ML-DFT (r2SCAN) predicts that crystalline MoTiC2 on amorphous ZrO2 with 7 O/nm² between them (remark: a learned potential made the glass; this method failed a lab check) has an effective work function of the metal on the dielectric of 4.15 eV.
ML-DFT (r2SCAN) gives crystalline Sc$_{3}$Zr on a HfO$_{2}$ substrate (remark: a learned potential made the glass; this method failed a lab check) an effective work function of the metal on the dielectric of 3.43 eV.
ML-DFT (r2SCAN) gives Pt$_{3}$Bi on a ZrO$_{2}$ substrate (remark: a learned potential made the glass; this method failed a lab check) an effective work function of the metal on the dielectric of 4.58 eV.
ML-DFT (r2SCAN) gives La3Al on amorphous SiO2 (remark: a learned potential made the glass; this method failed a lab check) an effective work function of the metal on the dielectric of 3.14 eV.
ML-DFT (r2SCAN) predicts that crystalline Hf$_{3}$NbN$_{4}$ on a HfO$_{2}$ substrate (remark: a learned potential made the glass; this method failed a lab check) has an effective work function of the metal on the dielectric of 3.46 eV.
ML-DFT (r2SCAN) predicts that crystalline Mn3Ni on amorphous Al2O3 with 7 O/nm² between them (remark: a learned potential made the glass; this method failed a lab check) has an effective work function of the metal on the dielectric of 5.51 eV.
ML-DFT (r2SCAN) predicts that La$_{3}$Co on a ZrO$_{2}$ substrate (remark: a learned potential made the glass; this method failed a lab check) has an effective work function of the metal on the dielectric of 3.57 eV.
ML-DFT (r2SCAN) gives crystalline Ti$_{3}$Mo on a HfO$_{2}$ substrate (remark: a learned potential made the glass; this method failed a lab check) an effective work function of the metal on the dielectric of 3.64 eV.
ML-DFT (r2SCAN) gives crystalline Zr$_{3}$WC$_{4}$ on a SiO$_{2}$ substrate (remark: a learned potential made the glass; this method failed a lab check) an effective work function of the metal on the dielectric of 3.82 eV.
ML-DFT (r2SCAN) predicts that IrPb$_{3}$ on a SiO$_{2}$ substrate (remark: a learned potential made the glass; this method failed a lab check) has an effective work function of the metal on the dielectric of 3.88 eV.
ML-DFT (r2SCAN) predicts that Cd$_{3}$Fe on an Al$_{2}$O$_{3}$ substrate (remark: a learned potential made the glass; this method failed a lab check) has an effective work function of the metal on the dielectric of 3.87 eV.
ML-DFT (r2SCAN) gives AgFe on a SiO$_{2}$ substrate (remark: a learned potential made the glass; this method failed a lab check) an effective work function of the metal on the dielectric of 3.93 eV.